{"compound": "R-3m CdCl2(0001) on C2/m Zn2V2O7(021)", "method": "ML-r2SCAN+rVV10", "minimum atom–atom distance between film and substrate [angstrom]": 3.00}
{"compound": "SbI3(0001)/In2Ge2O7(010) interface", "method": "ML-r2SCAN+rVV10", "minimum atom–atom distance between film and substrate [angstrom]": 2.94}
{"compound": "MgO2H2(0001)/TiC(100) interface", "method": "ML-r2SCAN+rVV10", "minimum atom–atom distance between film and substrate [angstrom]": 2.06}
{"compound": "Fm-3m RbH(110) on C2/c Nb2O5(100)", "method": "ML-r2SCAN+rVV10", "minimum atom–atom distance between film and substrate [angstrom]": 1.76}
{"compound": "cubic CdS(110)/YOF(0001) interface", "method": "ML-r2SCAN+rVV10", "minimum atom–atom distance between film and substrate [angstrom]": 2.37}
{"compound": "P42/mnm SnO2(100) on F-43m LuNiSb(110)", "method": "ML-r2SCAN+rVV10", "minimum atom–atom distance between film and substrate [angstrom]": 1.99}
{"compound": "R-3m NaTmS2(0001) on Fm-3m PbSe(100)", "method": "ML-r2SCAN+rVV10", "minimum atom–atom distance between film and substrate [angstrom]": 2.88}
{"compound": "Cr2AlC(10-10)/InP(110) interface", "method": "ML-r2SCAN+rVV10", "minimum atom–atom distance between film and substrate [angstrom]": 2.22}
{"compound": "WTe2(001)/PtP2(110) interface", "method": "ML-r2SCAN+rVV10", "minimum atom–atom distance between film and substrate [angstrom]": 2.75}
{"compound": "KI(110)/cubic CdSe(110) interface", "method": "ML-r2SCAN+rVV10", "minimum atom–atom distance between film and substrate [angstrom]": 2.98}
{"compound": "MgAl2C2(10-11)/rhombohedral Al2O3(0001) interface", "method": "ML-r2SCAN+rVV10", "minimum atom–atom distance between film and substrate [angstrom]": 1.91}
{"compound": "P63mc AlN(10-10) on I41md NbAs(001), fit 2", "method": "ML-r2SCAN+rVV10", "minimum atom–atom distance between film and substrate [angstrom]": 2.17}
{"compound": "ZrMo2(100)/NbSe3(001) interface, fit 2", "method": "ML-r2SCAN+rVV10", "minimum atom–atom distance between film and substrate [angstrom]": 2.49}
{"compound": "Pm-3m SrHg(110) on Fm-3m NbN(100)", "method": "ML-r2SCAN+rVV10", "minimum atom–atom distance between film and substrate [angstrom]": 2.58}
{"compound": "AlAs(100)/InGaN2(100) [wurtzite (11-20)] interface", "method": "ML-r2SCAN+rVV10", "minimum atom–atom distance between film and substrate [angstrom]": 1.84}
{"compound": "I4/mcm CuAl2(110) on P63/mmc Li3P(0001)", "method": "ML-r2SCAN+rVV10", "minimum atom–atom distance between film and substrate [angstrom]": 2.38}